## V(110)/1L-WSSe (S side down) junction
ML-r2SCAN+rVV10 results
unrelaxed work of separation: 1.90 J/m²

## Mg(0001)/1L-Bi2Se3 junction
ML-r2SCAN+rVV10 results
unrelaxed work of separation: 2.07 J/m²

## In(001)/1L-InSe junction
ML-r2SCAN+rVV10 results
unrelaxed work of separation: 0.32 J/m²

## Co(10-10)/1L-α-In2Se3 (tetrahedral In down) junction
ML-r2SCAN+rVV10 results
unrelaxed work of separation: 3.02 J/m²

## Ag(100)/1L-WS2 junction
ML-r2SCAN+rVV10 results
unrelaxed work of separation: 0.68 J/m²

## monolayer SnSe on WSi2(110)
ML-r2SCAN+rVV10 results
unrelaxed work of separation: 1.54 J/m²

## monolayer Sb2Te3 on NbSe2
ML-r2SCAN+rVV10 results
unrelaxed work of separation: 0.31 J/m²

## RuO2(110)/1L-ZrS2 junction
ML-r2SCAN+rVV10 results
unrelaxed work of separation: 0.32 J/m²